Estimated by a model fitted to DFT

Formula  Theory  Remark  Work of separation [J/m²]
I-42d ZnSnSb2(101) on F-43m BP(110)  ML-estimated r²SCAN+rVV10  -  1.07
tetragonal TaP (101) on an orthorhombic Hf3AlN (001) substrate  ML-estimated r²SCAN+rVV10  -  4.76
Immm Ti3B4(001) on I41/amd ScVO4(100)  ML-estimated r²SCAN+rVV10  this method failed a lab check: work of separation  2.25
R3m KNO3(11-20) on P63mc KSnAs(10-10)  ML-estimated r²SCAN+rVV10  -  0.4
Cmcm LaRh(111) on Pm-3m HoMg(100)  ML-estimated r²SCAN+rVV10  -  1.98
marcasite-type NiSb2 (010) on a rhombohedral MgTiO3 (10-14) substrate  ML-estimated r²SCAN+rVV10  this method failed a lab check: work of separation  0.49
tetragonal WB (001) on a β-Mo2N (100) substrate  ML-estimated r²SCAN+rVV10  -  4.01
fcc Pd (111) on an α-Ta (111) substrate  ML-estimated r²SCAN+rVV10  -  5.15